Estimated by a model fitted to DFT

At the ML-estimated r2SCAN+rVV10 level, hexagonal YGa2(10-11)/rhombohedral TlBiTe2(0001) (remark: this method failed a lab check: work of separation) shows a work of separation of 0.5 J/m².
According to ML-estimated r2SCAN+rVV10, I4/mmm NbGa3(112) on Fd-3m YIr2(110) has a work of separation of 3.6 J/m².
At the ML-estimated r2SCAN+rVV10 level, Fm-3m NbN(100) on Fm-3m VN(100) shows a work of separation of 1.97 J/m².
According to ML-estimated r2SCAN+rVV10, tetragonal PdHg(111)/hexagonal Si3N4(11-20) (remark: this method failed a lab check: work of separation) has a work of separation of 1.72 J/m².